rhombohedral La4Ti3O12(0001) on top of rhombohedral Ba3Nb2O8(01-15) was studied in ML-r2SCAN+rVV10, where its minimum atom–atom distance between film and substrate equals 2.33 Å.

Within ML-r²SCAN, Ta4GeB2Te [P-6m2] is found to have a ΔH_f (incl. SOC) of -0.50 eV per atom.

La2PtAu2 [C2/m] was studied in ML-r²SCAN, where its Θ_D equals 150 K.

Within ML-r²SCAN, ZrRe2Te6 [P6/mmm] is found to have a single-crystal elastic constant C12 of 26 GPa.